Task: estimate the ML-r²SCAN result for ZrMn6Ni4As8 (zirconium manganese nickel arsenide) in P-1.
Answer: elastic stiffness constant C11 158 GPa

Q: What does ML-r²SCAN give for Co2Cu3 intermetallic in P-4c2?
A: The plasmonic figure of merit −ε′/ε″ at 633 nm is 0.61.